crystal  method  remark  Schottky barrier to the conduction band [eV]
Cu (110) [Fm-3m]/InN (10-10) [P63mc] contact  ML-r²SCAN+rVV10 with HSE06 band edges  this method failed a lab check  -0.6
Fe (110) [Im-3m]/BaZrO3 (100) [Pm-3m] contact  ML-r²SCAN+rVV10 with HSE06 band edges  this method failed a lab check  1.3
PdTe (10-10) [P63/mmc]/V2O5 (001) [P21/m] contact  ML-r²SCAN+rVV10 with HSE06 band edges  this method failed a lab check  0.3
SiTe2 (10-10) [P-3m1]/CuSbS2 (001) [Pnma] contact  ML-r²SCAN+rVV10 with HSE06 band edges  this method failed a lab check  0.8
Ti3AlC2 (0001) [P63/mmc]/B6P (10-11) [R-3m] contact  ML-r²SCAN+rVV10 with HSE06 band edges  this method failed a lab check  1.2
Hf2Ge (211) [I4/mcm]/Ag2SeO4 (001) [Fddd] contact  ML-r²SCAN+rVV10 with HSE06 band edges  this method failed a lab check  0.1
Nb3Si (100) [P42/n]/RuP2 (101) [Pnnm] contact  ML-r²SCAN+rVV10 with HSE06 band edges  this method failed a lab check  0.5
Hf (10-11) [P63/mmc]/CuInS2 (101) [I-42d] contact  ML-r²SCAN+rVV10 with HSE06 band edges  this method failed a lab check  0.2
V3Si (100) [Pm-3n]/HfO2 (001) [P42/nmc] contact  ML-r²SCAN+rVV10 with HSE06 band edges  this method failed a lab check  1.6
Ac (111) [Fm-3m]/InSb (110) [F-43m] contact  ML-r²SCAN+rVV10 with HSE06 band edges  this method failed a lab check  -0.2
CuAl2 (211) [I4/mcm]/SrCuAs (10-10) [P63/mmc] contact  ML-r²SCAN+rVV10 with HSE06 band edges  this method failed a lab check  0.6
SrPd2 (100) [Fd-3m]/Lu2Si2O7 (110) [C2/m] contact  ML-r²SCAN+rVV10 with HSE06 band edges  this method failed a lab check  1.9
Fm-3m Ag(100) on Fd-3m Ca2Nb2O7(110)  ML-r²SCAN+rVV10 with HSE06 band edges  this method failed a lab check  0.8
NbIr (101) [P4/mmm]/IrAs3 (100) [Im-3] contact  ML-r²SCAN+rVV10 with HSE06 band edges  this method failed a lab check  1.1
Ag (111) [Fm-3m]/Ba2PbO4 (110) [I4/mmm] contact  ML-r²SCAN+rVV10 with HSE06 band edges  this method failed a lab check  0.3
Ta2Se3 (10-1) [P21/m]/Mg2Si (111) [Fm-3m] contact  ML-r²SCAN+rVV10 with HSE06 band edges  this method failed a lab check  0.5
SrPd2 (111) [Fd-3m]/SiO2 (101) [P41212] contact  ML-r²SCAN+rVV10 with HSE06 band edges  this method failed a lab check  2.5
I41md NbP(001) on Fm-3m Mg2Ge(111)  ML-r²SCAN+rVV10 with HSE06 band edges  this method failed a lab check  0.0
Pt (111) [Fm-3m]/NdOCl (001) [P4/nmm] contact  ML-r²SCAN+rVV10 with HSE06 band edges  this method failed a lab check; 4f levels left out  3.0
LiTl (100) [Pm-3m]/Rb2O (100) [Fm-3m] contact, lattice match 2  ML-r²SCAN+rVV10 with HSE06 band edges  this method failed a lab check  2.0
Ta2B (101) [I4/mcm]/ZrSiO4 (110) [I41/amd] contact  ML-r²SCAN+rVV10 with HSE06 band edges  this method failed a lab check  1.5
SrRuO3 (100) [Pnma]/Ba2ZrO4 (001) [I4/mmm] contact  ML-r²SCAN+rVV10 with HSE06 band edges  this method failed a lab check  2.1
Ta4AlC3 (0001) [P63/mmc]/BiTaO4 (010) [Pnna] contact  ML-r²SCAN+rVV10 with HSE06 band edges  this method failed a lab check  1.5
Bi (01-12) [R-3m]/SnSb2Te4 (0001) [R-3m] contact  ML-r²SCAN+rVV10 with HSE06 band edges  this method failed a lab check  -0.2